{"formula": "SF4", "sg": "P212121", "xc": "ML-r²SCAN and r²SCAN+rVV10", "phonon contribution to the static permittivity": 2.20}
{"formula": "lithium magnesium aluminum oxide LiMg2AlO4", "sg": "P-1", "xc": "ML-r2SCAN", "phonon contribution to the static permittivity": 5.6}
{"formula": "BaV3AgPtO11", "sg": "P21/c", "xc": "ML-r2SCAN", "phonon contribution to the static permittivity": 7.3}
{"formula": "Sr4Ga2HfWO12", "sg": "Cmcm", "xc": "ML-r²SCAN and HSE06", "phonon contribution to the static permittivity": 25.7}
{"formula": "RbYS2", "sg": "R-3m", "xc": "ML-r2SCAN", "phonon contribution to the static permittivity": 6.5}
{"formula": "magnesium platinum fluoride MgPtF6", "sg": "P-31c", "xc": "ML-r2SCAN", "phonon contribution to the static permittivity": 2.12}
{"formula": "K2SeO4", "sg": "Pnma", "xc": "ML-r2SCAN", "phonon contribution to the static permittivity": 4.31}
{"formula": "RaMn(BO3)2", "sg": "R-3", "xc": "ML-r²SCAN+U and HSE06", "phonon contribution to the static permittivity": 7.0}
{"formula": "potassium manganese hydride K3MnH5", "sg": "I4/mcm", "xc": "ML-r²SCAN and HSE06", "phonon contribution to the static permittivity": 5.6}
{"formula": "silver copper zirconium telluride AgCuZrTe3", "sg": "C2/m", "xc": "ML-r2SCAN", "phonon contribution to the static permittivity": 7.4}
{"formula": "Ga2SiS5", "sg": "P2", "xc": "ML-r²SCAN and r²SCAN+rVV10", "phonon contribution to the static permittivity": 2.81}
{"formula": "NaLaCoMoO6", "sg": "P21", "xc": "ML-r²SCAN+U and HSE06", "phonon contribution to the static permittivity": 18.1}